Surrogate-model predictions

estimated HSE06 gives a C-for-O substitution adjacent to a Co interstitial defect in hexagonal La$_{2}$O$_{3}$ (remark: shallow levels aren't counted) a (0/-1) defect level above the top of the valence band of 3.44 eV.
ML-estimated HSE06 gives Y on Zr's site next to interstitial Be in monoclinic ZrO2 [P21/c] an E$_{b}$ for $\mathrm{Y_{Zr}}$′ + $\mathrm{Be_{i}}^{••}$ -> ($\mathrm{Y_{Zr}}$-$\mathrm{Be_{i}}$)$^{•}$ (energy released on pairing) of 0.58 eV.
ML-HSE06 gives an In-for-Y substitution adjacent to a Ta-for-Y substitution in bixbyite Y$_{2}$O$_{3}$ an E$_{b}$ for neutral defects (energy released on pairing) of 0.38 eV.
ML-HSE06 gives interstitial Ge ($\mathrm{Ge_{i}}$) diffusion in bulk 2H-WSe$_{2}$ [P6$_{3}$/mmc] (charge state +2) a migration barrier of 1.42 eV.